ML estimates for real and hypothetical materials (not first-principles results).

We ran ML-r²SCAN on a dilute Se impurity in face-centered cubic Pd and found that its heat of solution from its element is -0.1 eV.
When HfUTeAs (R3m, rhombohedral) is calculated with ML-r²SCAN, the shear modulus is 47 GPa.
We ran ML-r²SCAN on the (10-14) surface of Al3PO7 (R3m) (from the bulk band edges) and found that its ionization energy is 8.2 eV.
When MnTiO₄ (Pmn2₁, orthorhombic) is calculated with ML-r²SCAN, the electronic permittivity by r2SCAN is 7.9.
We ran ML-r2SCAN and r2SCAN+rVV10 on SrYAgSeS₂ (Cmcm, orthorhombic) and found that its electronic permittivity is 6.0.
When amorphous Zn83Cu17 oxide is calculated with ML-r²SCAN (remark: a learned potential made the glass), the static dielectric constant is 12.
We ran ML-r²SCAN on Ba3CaF8 (I4/mmm) and found that its electronic permittivity is 2.3.
We ran ML-r2SCAN+rVV10 with HSE06 band edges on 1L SnO contacted by Hf(0001) (remark: this method failed a lab check) and found that its electron barrier is 1.6 eV.
We ran ML-HSE on Zn₂F₃KN₈O₂ (P-1, triclinic) and found that its electronic permittivity is 2.3.
We ran ML-r2SCAN+rVV10 with HSE06 band edges on Zr on Dy's site in RbDyS2 (R-3m) (remark: further charges may be stable; 4f levels left out) and found that its transition level above valence band (0/-1) is 3.2 eV.
When TiGe₉SeO₁₉ (Fmmm, orthorhombic) is calculated with ML-G0W0 with spin-orbit coupling, the estimated band gap is 3.0 eV.
When Ca4Nb5As2N7 (I-4) is calculated with ML-HSE, the estimated band gap is 0.0 eV.
When Sr2ZnCoO4 (P21/m) is calculated with ML-r2SCAN+U, the hole mass is 5 m_e.
We ran ML-r2SCAN+rVV10, without spin-orbit coupling, over all directions on CsBeScTe3 (Cmcm) and found that its mean electron effective mass is 0.7 m_e.
When the (010) surface of AlTaWO7 (P21) (from the bulk band edges) is calculated with ML-HSE, the ionization energy is 9.0 eV.
We ran ML-r2SCAN with HSE06 band edges on Ru_O in PbTiO₃ (P4mm, tetragonal) (remark: further charges may be stable) and found that its transition level above valence band (+1/0) is 1.6 eV.
When the TiPt₃/CdSe(0001) interface is calculated with ML-r2SCAN with HSE06 band edges (remark: this method failed a lab check), the electron barrier is -0.2 eV.
We ran ML-r2SCAN+rVV10 on BiZr₂S₂ (P-3m1, trigonal) and found that its bulk modulus is 73 GPa.
We ran ML-r2SCAN+rVV10 on NH₄BPO₄F (P2₁3, cubic) and found that its mean electron effective mass is 0.6 m_e.
When KCa₂GdC₂O₈ (P3m1, trigonal) is calculated with ML-r²SCAN, the shear modulus is 36 GPa.
We ran ML-r2SCAN+rVV10 with HSE06 band edges on I4/m Ga₂Te₅(100)/F-43m BAs(110) and found that its valence offset (film less substrate) is -0.5 eV.
When Ta₀.₄₇Si₀.₃₁Hf₀.₂₂O₂.₂₃₅ glass is calculated with ML-r2SCAN+rVV10 (remark: a learned potential made the glass), the density is 6.2 g/cm³.
When the interface between a-Ti₀.₅Ta₀.₅O₁.₉₃N₀.₂₁ and 4H-SiC is calculated with ML-r2SCAN with hybrid band edges (remark: a learned potential made the glass; this method failed a lab check), the electron barrier is -0.3 eV.
We ran ML-r²SCAN on W₃₁Cd (P2₁, monoclinic) (remark: without LO-TO splitting) and found that its highest zone-center phonon frequency is 257 cm-1.